The Ni–Ru exchange defect in Ni3Ru4O6F6 [#217] (charge: 0) was studied in ML-r2SCAN+U, where its formation energy of a pair of neighbouring anti-site defects equals 1.56 eV. Within ML-r2SCAN, Sn and Si on each other's sites in Ti2Sn3Si [Pmma] (charge: 0) is found to have a formation energy of a pair of neighbouring anti-site defects of 0.02 eV. The P–Te exchange defect in Sr5Te5P2 [#12] (charge: 0) was studied in ML-r2SCAN+rVV10, where its formation energy of a pair of neighbouring anti-site defects equals 1.23 eV. The Ca–Ru exchange defect in Ca4Mg2RuO8 [#225] (charge: 0) was studied in ML-r2SCAN, where its formation energy of a pair of neighbouring anti-site defects equals 2.70 eV. Within ML-r2SCAN, the In–Rh exchange defect in Mg11Rh4In9 [#65] (charge: 0) is found to have a formation energy of a pair of neighbouring anti-site defects of 1.19 eV. The P–Co exchange defect in CoNiP4 [#18] (charge: 0) was studied in ML-r2SCAN+rVV10, where its formation energy of a pair of neighbouring anti-site defects equals 3.39 eV. Pd and Cr on each other's sites in LaCr2PdN [Cmcm] (charge: 0) was studied in ML-r2SCAN, where its formation energy of a pair of neighbouring anti-site defects equals 1.29 eV. Within ML-r2SCAN, the Ge–In exchange defect in Th2In2GeIr [#194] (charge: 0) is found to have a formation energy of a pair of neighbouring anti-site defects of 0.46 eV. Within ML-r2SCAN, Sr and V on each other's sites in SrV2O6 [C2/m] (charge: 0) is found to have a formation energy of a pair of neighbouring anti-site defects of 4.50 eV. B and Zn on each other's sites in B5ZnS [P4/mmm] (charge: 0) was studied in ML-r2SCAN, where its formation energy of a pair of neighbouring anti-site defects equals 2.71 eV. Within ML-r2SCAN, Cu and Sc on each other's sites in ScCu2 [I4/mmm] (charge: 0) is found to have a formation energy of a pair of neighbouring anti-site defects of 2.24 eV. The Ru–Ba exchange defect in Ba3Ru2O7 [#139] (charge: 0) was studied in ML-r2SCAN, where its formation energy of a pair of neighbouring anti-site defects equals 5.99 eV.